Approximate values from a learned model for known or invented materials (not simulated directly):

[ML-r2SCAN+rVV10] non-crystalline Si–Se–S (9 at.% Si, 21 at.% Se and 70 at.% S) (remark: a learned potential made the glass): Young modulus = 10.6 GPa
[ML-r2SCAN+rVV10 with HSE06 band edges] cubic Mg2Si(110) on cubic perovskite CsMgF3(110): band offset VBM(film) − VBM(substrate) = 6.79 eV
[ML-DFT (r2SCAN)] Mo2WGaCuO8 (Cmc21): effective mass (holes) = 8.5 m0
[ML-DFT (r2SCAN)] NiYbB4 (I4/mmm): r2SCAN plasma frequency = 1.93 eV
[ML-r2SCAN+rVV10] monolayer SnO on Nb2CS2: ideal work of separation (unrelaxed) = 0.27 J/m2
[ML-r2SCAN+U and HSE06] Ag2Ni3LiS3O12F3 (C2/c): electronic part of the relative permittivity (ε_el) = 2.82
[ML-r2SCAN+D3] non-crystalline Ge–As–S (12 at.% Ge, 13 at.% As and 75 at.% S) (remark: a learned potential made the glass): formation energy per atom (ΔE_f) = -0.10 eV/atom
[ML-hybrid DFT (HSE06)] zinc oxide (F-43m), N substituting for O (N_{O}) (remark: further charges may be stable): (0/−) defect level above the top of the valence band = 1.52 eV
[ML-r2SCAN on a learned potential's paths] NiZr2Si (Amm2), diffusion of interstitial Ni, path: the easiest: E_mig = 0.76 eV
[ML-r2SCAN+rVV10] non-crystalline Ta0.59Ca0.41Ox (remark: a learned potential made the glass): formation energy per atom (E_form) = -3.19 eV/atom
[ML-r2SCAN+rVV10 with HSE06 band edges] cubic C(111) on orthorhombic RbO(011), coincidence cell 3: band offset VBM(film) − VBM(substrate) = -1.42 eV
[ML-DFT (r2SCAN)] ZnCo5Hf4 (P4/mmm), (1 0 4)-oriented surface: surface energy = 2.26 J/m2